Estimates, from a fitted model

# ML-estimated energy of formation [eV/atom]; ML-estimated volume per atom [Å³]; ML-estimated total thermal conductivity [W/mK]
monoclinic RhBr₃ (space group C2/m): -0.59 25.6 2.0
K2Ti3O7: -3.06 13.65 2.8
Zr₀.₉₆Ni₀.₀₄: -0.11 22.7 10
CeAsF₈: -3.07 15.37 1.5
Ge₂Au: 0.01 19.24 18
Tl₂Ni: 0.07 20.3 22
SrSnF₆: -3.28 17.21 2.7
LiCo3: 0.00 11.33 51
Fe₄Ni₂WO₁₁: -1.73 10.30 4.7
Y₃Cu: -0.16 27.7 1.3
LiNdF₄: -4.04 12.46 4.1
LiSnWGaO₇: -2.13 11.48 2.9
KBr0.2I0.8: -1.76 42.3 1.8
PF₃: -2.43 17.53 1.7
Be₁₇Pt₂: -0.25 8.71 50
Dy₅GaO₉: -3.64 13.95 3.8